crystal	symmetry	theory	V/N [Å^3/atom]
Ca10V6O25	#174	ML-r2SCAN	14.3
Ac2SiGa3Ge4	#115	ML-r2SCAN	22.0
MnGa5As	#123	ML-r2SCAN	18.1
RbMg3Zn2O4(BO3)2	P2/m	ML-r2SCAN+U	11.7